{"formula": "FPdRh₂Ge", "sg": "No. 107", "xc": "ML-r2SCAN", "density [g/cc]": 9}
{"formula": "Sr4SnTe5", "sg": "C2/m", "xc": "ML-HSE06", "estimated band gap in the presence of spin-orbit coupling [eV]": 2.3}
{"formula": "Cu₃CoF₈", "sg": "No. 1", "xc": "ML-r2SCAN+U", "TCW [K]": -58}
{"formula": "Sr₃Lu₂O₆", "sg": "No. 139", "case": "neutral O vacancy (VO), oxygen-rich environment", "xc": "ML-r2SCAN", "formation energy of the unrelaxed defect [eV]": 7}
{"formula": "Co₃MgBr₈", "sg": "No. 166", "xc": "ML-r2SCAN+rVV10", "average volume per atom [Å³/atom]": 25}
{"formula": "calcium monoselenide", "sg": "No. 225", "case": "Sb at the Se position (SbSe), defect formation energy minimized over growth conditions", "xc": "ML-r2SCAN+rVV10 with HSE06 band edges", "remark": "further charges may be stable", "charge-state +2 formation energy (EF at the VB maximum) [eV]": 0.9}
{"formula": "NaCa₄Ge₂As₅", "sg": "No. 8", "xc": "ML-r2SCAN", "hydrostatic pressure coefficient of the energy gap [meV/GPa]": -18}
{"formula": "ScTiCo₂", "sg": "No. 123", "xc": "ML-r2SCAN", "absorption cross section per unit volume of a small sphere in water from 700 to 1350 nm [μm²/μm³]": 6.1}
{"formula": "C12H8CuN8CoO4", "sg": "C2/c", "xc": "ML-r2SCAN+rVV10", "Pugh ratio (K/G)": 2.4}
{"formula": "Sr₃SnS₄", "sg": "No. 65", "xc": "ML-r2SCAN+rVV10", "TD derived from the average phonon frequency [K]": 285}
{"formula": "Zr₂RhSi₃", "sg": "No. 191", "xc": "ML-r2SCAN", "R(550 nm) [%]": 52}
{"formula": "AcMgGeBr", "sg": "No. 166", "xc": "ML-r2SCAN with spin–orbit coupling", "r²SCAN bandgap including SOC [eV]": 1.2}